README: all listed values are machine-learned estimates of what the stated method would give and should not be cited as calculations or measurements. Some random noise has been added.

For the In/SiGe (001) heterointerface hosting interstitial Cr (remark: an idealized interface), the interfacial segregation energy (energy at the preferred interface site, taking the semiconductor interior as zero) at the surrogate r²SCAN level of theory is -0.3 eV.
Q: What is the surrogate r²SCAN bulk-to-interface transfer energy (dopant energy at the best interface site minus that in the semiconductor) for a single Se atom replacing Si where Nb$_{3}$In (relaxed from COD 1538629) meets Si (111) (remark: an idealized interface)? A: -2.2 eV.
Within the surrogate r²SCAN approximation, the minimum segregation energy (interface minus semiconductor interior, at the most favourable site) for interstitial Ru at the interface between YPt$_{2}$ and Si (110) (remark: an idealized interface) takes the value about -2.4 eV.
As for Sn occupying one Ge site at the interface that Ge (001) forms with a-Ho$_{0.7}$Si$_{0.3}$O$_{1.41}$N$_{0.16}$ (remark: an idealized interface; a learned potential made the glass), the dopant segregation energy (best interface site relative to the semiconductor interior, negative if the interface is preferred) with surrogate r²SCAN comes out at -0.1 eV.
The table lists the surrogate r²SCAN segregation energy (best interface site versus semiconductor bulk, negative values favour pile-up) for the Be_Si substitutional defect sitting between the Nb$_{3}$Ir (relaxed from COD 4124664) film and the Si (111) surface (remark: an idealized interface) as -2.37 eV.
Within surrogate r²SCAN, the interfacial segregation energy (energy at the preferred interface site, taking the semiconductor interior as zero) for the Zr_i defect at the interface that Si (111) forms with Pd$_{2}$Ge (remark: an idealized interface) comes to about -1.9 eV.
In surrogate r²SCAN, the interface segregation energy (lowest-energy interface site minus semiconductor bulk site) associated with Co at an interstitial site at the interface between V and Si (110) (remark: an idealized interface) is about -2.2 eV.
Checked the surrogate r²SCAN interface segregation energy (referenced to the dopant inside the semiconductor, negative if the best interface site attracts it) for a single S atom replacing Si placed at the Mo$_{3}$P-on-Si (111) interface (remark: an idealized interface) and got -2.7 eV.
Surrogate r²SCAN predicts the best-site segregation energy for an interstitial vanadium atom where LaB$_{6}$ meets Si (001) (remark: an idealized interface) to be -1.9 eV.
With surrogate r²SCAN, the best-site segregation energy (interface minus semiconductor interior) for the Zn-on-Si substitution at the plane of contact between PtGe$_{2}$ and Si (001) (remark: an idealized interface) is -1.5 eV.
As for a substitutional N atom where Mo$_{3}$Si meets Si (111) (remark: an idealized interface), the segregation energy (best interface site versus semiconductor bulk, negative values favour pile-up) with surrogate r²SCAN comes out at -2.16 eV.
With exchange and correlation described by surrogate r²SCAN, the interfacial segregation energy for As on the Si sublattice sitting between the BeAu (relaxed from COD 1510595) film and the Si (111) surface (remark: an idealized interface) is about -0.5 eV.
